Mg$_{6}$SeS$_{5}$ (space group C2/m), Co at the Mg position by ML-r2SCAN with HSE06 band edges (remark: further charges may be stable) => (0/+) CTL above the VBM 0.63 eV
Eu$_{2}$GeB$_{2}$O$_{8}$ (space group Pbcn) by ML-r2SCAN => hole effective mass m$_{h}$* 9.4 m0
CaPtMoO6 (space group P312), Pt vacancy by ML-r2SCAN with HSE06 band edges (remark: further charges may be stable) => (-/0) CTL above the VBM 1.25 eV
IrInTlNaS$_{4}$ (space group P1) by ML-HSE06 => high-frequency dielectric constant 7.80
Bi$_{2}$Te$_{2}$S (space group R$\bar{3}$m), C at the Bi position by ML-r2SCAN+rVV10 with HSE06 band edges (remark: further charges may be stable) => (-/0) CTL above the VBM 0.08 eV
InMoZr$_{6}$ (space group R$\bar{3}$) by ML-r2SCAN => Drude plasma frequency 2.78 eV
Cmcm ZrSi2(010) on Pbam Bi2Al4O9(001) by ML-r2SCAN+rVV10 with HSE06 band edges (remark: this method failed a lab check) => n-type SBH 1.15 eV
MgN$_{2}$Cl$_{2}$ (space group C2/m) by ML-HSE06 => predicted band gap E$_{g}$ 7.20 eV
palladium disulfide (PdS$_{2}$) (space group P$\bar{3}$m1), $\mathrm{V_{S}}$ migration, path: the easiest by ML-r2SCAN+rVV10 on a learned potential's paths => migration barrier 1.28 eV
niobium-tungsten-hafnium-boron glass (38 at.% Nb, 33 at.% W, 14 at.% Hf and 15 at.% B) by ML-r2SCAN (remark: a learned potential made the glass) => formation energy relative to the pure elements 0.09 eV atom⁻¹
Ge-Al-O glass (cation ratio Ge:Al = 54:46) by ML-r2SCAN (remark: a learned potential made the glass) => low-frequency dielectric constant 7.9
ordered In$_{0.875}$Al$_{0.125}$Sb (space group F$\bar{4}$3m), Al–In exchange defect, charge: 0 by ML-r2SCAN+rVV10 => E$_{f}$ (close antisite pair) -0.10 eV
Fe(110)/diamond-type C(110) interface by ML-r2SCAN+rVV10 (remark: this method failed a lab check) => work of separation W$_{sep}$ 5.15 J m⁻²
R-3c Ni3C(11-23) on P-3m1 Hf2N2S(01-11) by ML-r2SCAN+rVV10 with HSE06 band edges (remark: this method failed a lab check) => n-type SBH 0.46 eV
rubidium potassium hydride Rb₅KH₆ (space group C2/m, #12) by ML-r2SCAN+rVV10 => hole effective mass m$_{h}$* 1.47 m0
Cu$_{2}$HgSiTe$_{4}$(001) covered by Ga$_{2}$Te$_{5}$(121) by ML-r2SCAN+rVV10 with HSE06 band edges => ΔE$_{v}$ (Ga$_{2}$Te$_{5}$ relative to Cu$_{2}$HgSiTe$_{4}$) -0.76 eV